- K$_4$Mg$_3$B$_{16}$Au in P6/mmm, No. 191: ML-DFT-r2SCAN compression modulus 92 GPa